Machine-learning estimates, not calculations

compound; symmetry; case; functional; migration barrier [eV]
3C-silicon carbide; F-43m; migration of the iron interstitial, q=+1; ML-HSE06 hybrid DFT; 2.55